Estimates, from a fitted model

Each compound, then its ML-estimated photoelectric threshold [eV]
Sn<sub>2</sub>SeO = 4.87
monoclinic SeF<sub>4</sub> (selenium tetrafluoride) (C2/c, monoclinic) = 9.90
Cu1.87Li0.13SnS3 = 5.49
Pr<sub>3</sub>TlZn<sub>9</sub>SbAs<sub>9</sub> = 4.58
Br6GaI = 7.37
Sn<sub>2</sub>SbS<sub>1.53</sub>Se<sub>0.47</sub>Cl<sub>3</sub> = 5.95
monoclinic Sr<sub>2</sub>AlHC<sub>4</sub>N<sub>8</sub> (C2/c, monoclinic) = 6.11
K3InBr3Cl3 = 7.16
KCu5Te3 = 4.04
Ge2TeS = 5.39
CsK<sub>2</sub>P = 1.74
C<sub>3</sub>Ga<sub>4</sub> = 4.67
Na<sub>4</sub>WS<sub>5</sub> = 5.93
Rb<sub>3</sub>Sb<sub>2</sub>F<sub>9</sub> = 7.26
Tl<sub>3</sub>BiS<sub>3</sub> = 5.04
RbK2Sb4La3 = 2.82
GeO (germanium monoxide) = 5.73
Sc<sub>2</sub>Pd<sub>3</sub>S<sub>6</sub> = 5.98
Ti<sub>0.3</sub>V<sub>0.7</sub>GeTe<sub>6</sub> = 5.18
OTe = 6.16
Li<sub>0.48</sub>Ag<sub>1.52</sub>GeS<sub>3</sub> = 6.65
Cs<sub>2</sub>Bi<sub>2</sub>PdBr<sub>6</sub>Cl<sub>6</sub> = 6.94
SnH<sub>2</sub> = 6.11
BaCuOF = 4.01
TeO<sub>1.98</sub>S<sub>0.02</sub> = 6.61
Bi4Se7 = 5.70
CaCuSeF = 4.80
Pb<sub>0.92</sub>Ba<sub>0.08</sub>Se = 4.94
HgH₄C₃SBrN₃ (P2₁/c) = 6.96
trigonal ZrS<sub>0.34</sub>Se<sub>1.66</sub> (P-3m1, trigonal) = 6.33
KNd<sub>9</sub>Ta<sub>4</sub>WO<sub>27</sub> = 6.46
Cs<sub>3</sub>Li<sub>8</sub>Eu<sub>2</sub>Sb<sub>5</sub> = 2.78